Output of a DFT surrogate

ML-r2SCAN predicts that tetragonal ZrAl2Cu2NiW6 (space group No. 123) has an average sound velocity of 3.03 km s⁻¹.

ML-r2SCAN gives tetragonal SiCo8 (space group No. 139) an average sound velocity of 3.74 km s⁻¹.

ML-r2SCAN gives rhombohedral MgZr2CN2 (space group No. 166) an average sound velocity of 5.64 km s⁻¹.

ML-r2SCAN predicts that rhombohedral ZrY2Ni9 (space group No. 166) has an average sound velocity of 3.13 km s⁻¹.

ML-r2SCAN gives triclinic Mg3Ni20B6 (space group No. 2) an average sound velocity of 3.75 km s⁻¹.

ML-r2SCAN gives hexagonal La12Zr4Ga9Sn3Ge2 (space group No. 187) an average sound velocity of 2.63 km s⁻¹.

ML-r2SCAN gives tetragonal Y2Mg10Sc3Rh5 (space group No. 123) an average sound velocity of 2.90 km s⁻¹.

ML-r2SCAN predicts that tetragonal ScLaIn2 (space group No. 139) has an average sound velocity of 2.41 km s⁻¹.

ML-r2SCAN gives orthorhombic Mg8NiPd2 (space group No. 71) an average sound velocity of 2.95 km s⁻¹.

ML-r2SCAN gives YNb4Ru5 (space group P4/mmm) an average sound velocity of 2.71 km s⁻¹.

ML-r2SCAN gives LiHoO2 (space group P21/c) an average sound velocity of 3.09 km s⁻¹.

ML-r2SCAN predicts that tetragonal Ca4Au3Cu (space group No. 123) has an average sound velocity of 1.92 km s⁻¹.

ML-r2SCAN predicts that tetragonal WCr4 (space group No. 87) has an average sound velocity of 3.94 km s⁻¹.

ML-r2SCAN gives LaMgPd2Ga (space group P4/nmm) an average sound velocity of 1.81 km s⁻¹.

ML-r2SCAN predicts that orthorhombic Sr4Mg2ScRh (space group No. 44) has an average sound velocity of 2.02 km s⁻¹.

ML-r2SCAN+rVV10 predicts that monoclinic BaAl2Ga2Te7 (space group No. 4) has an average sound velocity of 1.84 km s⁻¹.